Learned estimates of DFT results (not first-principles results)

1. BrInO (space group Pmmn, #59): ML-r²SCAN+U+rVV10 shifted to the HSE06 gap direct-transition absorption coefficient α(589 nm) 0.0 per μm